Estimates from a network trained on simulations for possibly hypothetical materials:

| Formula | Space group | Method | Remark | Result |
|---|---|---|---|---|
| Ti18.6Si15.1Sc1.4O55.1N9.7 glass | - | ML-DFT-r2SCAN | a learned potential made the glass | energy of formation per atom -2.66 eV per atom |
| Al-La-Zr-Y-O glass (cation ratio Al:La:Zr:Y = 36:31:27:6) | - | ML-r²SCAN+rVV10 | a learned potential made the glass | elastic modulus (E) 110 GPa |
| BiOBr (001)/InI (010) interface | - | ML-r²SCAN+rVV10 | this method failed a lab check | work of interfacial separation 0.23 J/m² |
| KIn(SH)4 | I-4 | ML-r²SCAN+rVV10 | - | effective mass of a hole (m*_h) 2.67 m_0 |